# ML estimates for known or invented materials (not calculations)

[ML-r2SCAN+rVV10] As2 Hf1 Te1 (space group P4/mbm, no. 127): G = 43.6 GPa
[ML-r2SCAN+rVV10] Cu1 S1 Sb1 Te1 (space group Pnma, no. 62): G = 22.8 GPa
[ML-r2SCAN+rVV10] Al1 Hg1 Se1 (space group P2₁/m, no. 11): G = 10.7 GPa
[ML-r2SCAN+rVV10] Mg3 Te4 Tl2 (space group Pnma, no. 62): G = 11.0 GPa
[ML-r2SCAN+rVV10] H1 Mg1 Na3 O8 V2 (space group P-1, no. 2): G = 39.2 GPa
[ML-r2SCAN+U] Ca1 Cr1 Gd1 O6 Tc1 (space group P2₁, no. 4): G = 93 GPa
[ML-DFT (r2SCAN)] Co3 Cu6 Ni1 (space group R-3m, no. 166): G = 72 GPa
[ML-DFT (r2SCAN)] As2 Cd4 Cl3 K1 (space group P2₁, no. 4): G = 8.9 GPa